Crystal	Space group	Functional	Magnetic moment per atom [μB/atom]
PbGeO4	I41/a	ML-r²SCANh	0.000